Machine-learning estimates, not calculations

La(100) (Fm-3m)/Nb5Ge3(110) (I4/mcm) by estimated r²SCAN+rVV10 => work per unit area to separate the interface into two free surfaces 2.79 J m⁻²
PtTe2(0001) (P-3m1)/Ag2F(10-10) (P-3m1) by estimated r²SCAN+rVV10 => work per unit area to separate the interface into two free surfaces 0.77 J m⁻²
P4/nmm LaSF(001) on I-42d CuInSe2(101) by estimated r²SCAN+rVV10 => work per unit area to separate the interface into two free surfaces 0.36 J m⁻²
P63/mmc MgMoN2(0001) on P63/mmc BaAgP(0001) by estimated r²SCAN+rVV10 => work per unit area to separate the interface into two free surfaces 0.61 J m⁻²
NbRu(101) (P4/mmm)/GeS(100) (Pnma) by estimated r²SCAN+rVV10 (remark: this method failed a lab check: work of separation) => work per unit area to separate the interface into two free surfaces 2.1 J m⁻²
NbGe2(0001) (P6_222)/GeO2(10-10) (P3_121) by estimated r²SCAN+rVV10 (remark: this method failed a lab check: work of separation) => work per unit area to separate the interface into two free surfaces 2.53 J m⁻²
V(110) on BN(0001) (layered boron nitride structure) by estimated r²SCAN+rVV10 (remark: this method failed its lab check) => reversible work per unit area to separate the interface into two free surfaces 1.14 J m⁻²
KH(100) (Fm-3m)/Sm2O2Te(101) (I4/mmm) by estimated r²SCAN+rVV10 => work per unit area to separate the interface into two free surfaces 0.55 J m⁻²
YbHg(100) (Pm-3m)/GeAsSe(001) (Pnna) by estimated r²SCAN+rVV10 (remark: this method failed a lab check: work of separation) => work per unit area to separate the interface into two free surfaces 2.2 J m⁻²
TaC(100) (Fm-3m)/Ni3S2(10-11) (R32) by estimated r²SCAN+rVV10 => work per unit area to separate the interface into two free surfaces 1.53 J m⁻²
Pm-3n Nb3Au(110) on I4/mmm In(101) by estimated r²SCAN+rVV10 => work per unit area to separate the interface into two free surfaces 3.03 J m⁻²
Pm-3n Nb3Ge(111) on I4/m Ti5Se4(100) by estimated r²SCAN+rVV10 => work per unit area to separate the interface into two free surfaces 1.61 J m⁻²
Fm-3m Th(111) on Fm-3m Pt(111) by estimated r²SCAN+rVV10 => work per unit area to separate the interface into two free surfaces 5.28 J m⁻²
RuO2(110) (P4_2/mnm)/NbN(100) (Fm-3m) by estimated r²SCAN+rVV10 => work per unit area to separate the interface into two free surfaces 2.52 J m⁻²
CoSi(110) (P2_13)/RbSmSe2(10-14) (R-3m) by estimated r²SCAN+rVV10 (remark: this method failed a lab check: work of separation) => work per unit area to separate the interface into two free surfaces 0.78 J m⁻²
Ti2InN(10-10) (P6_3/mmc)/Pt6Si5(001) (P2_1/m) by estimated r²SCAN+rVV10 => work per unit area to separate the interface into two free surfaces 2.26 J m⁻²